# Surrogate-model predictions for materials that may not exist (not calculations)

| Compound | Space group | Method | m$_{e}$* [mₑ] |
|---|---|---|---|
| hexagonal AuFeCl$_{6}$ | P$\bar{6}$2c | ML-r2SCAN+rVV10 | 5.0 |
| orthorhombic KTmNiO$_{3}$ | Cmcm | ML-r2SCAN+U | 9.0 |
| triclinic Na$_{7}$In$_{3}$Se$_{8}$ | P$\bar{1}$ | ML-r2SCAN+rVV10 | 0.251 |
| monoclinic Sr$_{4}$La$_{2}$Cu$_{2}$Bi$_{2}$Te$_{6}$S$_{5}$ | P2$_{1}$/m | ML-r2SCAN+rVV10 | 0.40 |
| tetragonal MgIn$_{2}$SnP$_{4}$ | I$\bar{4}$2m | ML-HSE06 with spin-orbit coupling where it matters, over all directions | 0.143 |
| triclinic Ba$_{3}$Sr$_{3}$Th$_{2}$P$_{8}$ | P$\bar{1}$ | ML-r2SCAN+rVV10 | 0.80 |
| rhombohedral La$_{2}$ZnHfO$_{6}$ | R$\bar{3}$ | ML-DFT (r2SCAN) | 3.1 |
| triclinic C$_{15}$H$_{12}$N$_{4}$S | P$\bar{1}$ | ML-r2SCAN+rVV10 | 6.3 |
| tetragonal Na$_{2}$HfZrO$_{2}$N$_{2}$ | P4/mmm | ML-DFT (r2SCAN) | 0.35 |
| monoclinic Rb$_{2}$Li$_{3}$TlBr$_{6}$ | C2/m | ML-r2SCAN+rVV10 | 0.80 |
| monoclinic LiCa$_{2}$SiN$_{3}$ | P2$_{1}$/c | ML-DFT (r2SCAN) | 1.27 |
| Li4Cr12Se15S5 | Cmc21 | ML-r2SCAN+U | 1.86 |
| cubic Fr$_{2}$LiCeCl$_{6}$ | Fm$\bar{3}$m | ML-r2SCAN+U | 35 |
| La8Cd3Ir4RhO24 | P-1 | ML-DFT (r2SCAN) | 10.8 |
| hexagonal ScHBrCl | P6$_{3}$mc | ML-r2SCAN+rVV10 | 3.1 |
| monoclinic MgAuCrS$_{3}$ | P2$_{1}$/m | ML-DFT (r2SCAN) | 1.31 |